Estimates, from a fitted model

# ML-estimated band gap E_g [eV]; ML-estimated volume per atom [Å³]; ML-estimated formation enthalpy [eV atom⁻¹]
Ni3GaSe6 0.42, 18.51, -0.43
K0.03Na0.97Sm2FeO5 2.22, 12.82, -2.89
C18H42Bi2Br9N3 2.24, 12.32, -0.17
KBr0.93Cl0.07 7.14, 35.7, -2.05
K2Hg3S4 2.53, 26.3, -0.68
Ge0.1Si0.9O2 (Cm, #8) 7.65, 13.15, -3.02
Al0.21Ga0.79As 1.69, 22.6, -0.46
FeH11S2O13 3.27, 9.46, -1.25